Estimates for ideal, clean interfaces

{"formula": "YPt3(110) [Pm-3m]/Rb2O(111) [Fm-3m] interface", "xc": "ML-predicted r2SCAN+rVV10", "remark": "this method failed a lab check: work of separation", "work of separation [J/m^2]": 1.15}
{"formula": "NbN(10-10) [P-6m2]/CaPtF6(11-20) [R-3] interface", "xc": "ML-predicted r2SCAN+rVV10", "remark": "this method failed a lab check: work of separation", "work of separation [J/m^2]": 1.15}
{"formula": "V(100) [Im-3m]/KTbS2(10-14) [R-3m] interface", "xc": "ML-predicted r2SCAN+rVV10", "remark": "this method failed a lab check: work of separation", "work of separation [J/m^2]": 1.93}
{"formula": "SmRh(100) [Pm-3m]/NbC(100) [Fm-3m] interface", "xc": "ML-predicted r2SCAN+rVV10", "work of separation [J/m^2]": 3.24}
{"formula": "TaNi2(001) [I4/mmm]/Bi2O2Te(101) [I4/mmm] interface", "xc": "ML-predicted r2SCAN+rVV10", "remark": "this method failed a lab check: work of separation", "work of separation [J/m^2]": 1.91}
{"formula": "PdHg(101) [P4/mmm]/Nb2O5(100) [C2/c] interface", "xc": "ML-predicted r2SCAN+rVV10", "remark": "this method failed a lab check: work of separation", "work of separation [J/m^2]": 0.76}
{"formula": "Cu3Sn(100) [Pmmn]/SrNbO3(010) [Pnma] interface", "xc": "ML-predicted r2SCAN+rVV10", "work of separation [J/m^2]": 1.33}
{"formula": "C2/m CuAl(001) on P6422 TaSi2(0001)", "xc": "ML-predicted r2SCAN+rVV10", "work of separation [J/m^2]": 3.29}